Estimated by a model fitted to DFT

Q: What does ML-HSE06 give for Ca on Si's site next to interstitial F in 4H-SiC in P63mc?
A: The binding energy for neutral defects (energy cost of separating the pair) is 2.97 eV.

Q: What does ML-estimated r2SCAN give for Br migration by the interstitial mechanism in ZrSiO4 in I41/amd (zircon-type, charge +1)?
A: The migration barrier is 0.28 eV.

Task: estimate the ML-predicted HSE06 result for P interstitial migration in diamond-cubic germanium (charge state +1).
Answer: migration barrier 0.48 eV

Q: What does ML-predicted HSE06 give for Mg$_{C}$–Cu$_{i}$ in diamond (carbon)?
A: The binding energy for E$_F$ at the CBM (energy cost of separating the pair) is 1.42 eV.

Q: What does ML-HSE06 give for In$_{Y}$–Sb$_{Y}$ in bixbyite yttria (remark: shallow levels aren't counted)?
A: The (+2/0) transition level above the valence band is 3.21 eV.

Task: estimate the surrogate HSE06 result for F on O's site next to S on O's site in MgO in Fm-3m.
Answer: binding energy for F$_{O}^{+1}$ + S$_{O}^{+2}$ → (F$_{O}$-S$_{O}$)$^{+3}$ (energy cost of separating the pair) -0.49 eV

Task: estimate the ML-r2SCAN result for Fe interstitial migration in diamond-cubic silicon (charge state +2).
Answer: migration barrier 0.75 eV

Q: What does estimated HSE06 give for interstitial Be next to interstitial O in wurtzite GaN in P63mc?
A: The binding energy for Be$_{i}^{+2}$ + O$_{i}^{-2}$ → (Be$_{i}$-O$_{i}$)$^{0}$ (energy cost of separating the pair) is 2.81 eV.

Task: estimate the ML-predicted HSE06 result for P on O's site next to Si on Ga's site in beta-Ga2O3 in C2/m (remark: shallow levels aren't counted).
Answer: (+6/+4) transition level above the valence band 1.34 eV

Task: estimate the surrogate HSE06 result for C$_{Ti}$–Na$_{Ti}$ in anatase (titania).
Answer: binding energy for C$_{Ti}^{0}$ + Na$_{Ti}^{0}$ → (C$_{Ti}$-Na$_{Ti}$)$^{0}$ (energy cost of separating the pair) 1.33 eV

Q: What does surrogate HSE06 give for Cl$_{As}$–Nb$_{In}$ in CuAu-I ordered In$_{0.5}$Ga$_{0.5}$As (long-range-ordered alloy)?
A: The binding energy for neutral defects (energy cost of separating the pair) is 0.57 eV.

Task: estimate the ML-estimated HSE06 result for V$_{Al}$–Be$_{i}$ in theta-aluminum oxide.
Answer: binding energy for E$_F$ at the CBM (energy cost of separating the pair) 1.43 eV

Task: estimate the ML-predicted HSE06 result for La$_{Hf}$–Mn$_{i}$ in monoclinic ordered Hf$_{0.5}$Zr$_{0.5}$O$_2$ in Pc, #7 (long-range-ordered alloy).
Answer: binding energy for La$_{Hf}^{-1}$ + Mn$_{i}^{+3}$ → (La$_{Hf}$-Mn$_{i}$)$^{+2}$ (energy cost of separating the pair) 0.8 eV

Task: estimate the estimated r2SCAN result for As-vacancy-assisted migration of As-site F in zinc-blende aluminum arsenide (charge state +3).
Answer: migration barrier 2.4 eV

Task: estimate the ML-HSE06 result for Sn$_{Zr}$–W$_{Zr}$ in monoclinic zirconium dioxide.
Answer: binding energy for neutral defects (energy cost of separating the pair) 0.09 eV

Task: estimate the ML-estimated HSE06 result for Mg$_{Sn}$–Te$_{O}$ in rutile stannic oxide in P4$_2$/mnm, #136 (remark: shallow levels aren't counted).
Answer: (+4/+2) transition level above the valence band 0.98 eV

Task: estimate the estimated HSE06 result for Sn$_{Ga}$–V$_{P}$ in 3C-gallium(III) phosphide.
Answer: binding energy for Sn$_{Ga}^{+1}$ + V$_{P}^{-3}$ → (Sn$_{Ga}$-V$_{P}$)$^{-2}$ (energy cost of separating the pair) 1.91 eV

Q: What does ML-predicted HSE06 give for Nb$_{Hf}$–Si$_{Hf}$ in ferroelectric orthorhombic hafnia?
A: The binding energy for Nb$_{Hf}^{-3}$ + Si$_{Hf}^{-2}$ → (Nb$_{Hf}$-Si$_{Hf}$)$^{-5}$ (energy cost of separating the pair) is -0.43 eV.

Task: estimate the ML-estimated HSE06 result for Hf$_{Al}$–Sn$_{La}$ in rhombohedral LAO in R$\bar{3}$c, #167.
Answer: binding energy for E$_F$ at the CBM (energy cost of separating the pair) 0.45 eV

Task: estimate the ML-r2SCAN result for Fe interstitial migration in orthorhombic disilicon dinitride oxide (charge state +3).
Answer: migration barrier 0.74 eV

Q: What does estimated HSE06 give for Al$_{Zn}$–Hf$_{Zn}$ in sphalerite zinc(II) selenide?
A: The binding energy for neutral defects (energy cost of separating the pair) is 0.14 eV.

Q: What does ML-HSE06 give for Ag$_{Si}$–O$_{N}$ in beta-silicon nitride?
A: The binding energy for Ag$_{Si}^{0}$ + O$_{N}^{+1}$ → (Ag$_{Si}$-O$_{N}$)$^{+1}$ (energy cost of separating the pair) is 1.25 eV.

Q: What does ML-predicted HSE06 give for Si migration by the interstitial mechanism in ZnTe in F-43m (zinc-blende, charge 0)?
A: The migration barrier is 0.56 eV.

Q: What does ML-predicted HSE06 give for Be$_{Si}$–Mg$_{Si}$ in low quartz (silicon dioxide) (remark: shallow levels aren't counted)?
A: The (-1/-2) double acceptor level above the valence band is 3.75 eV.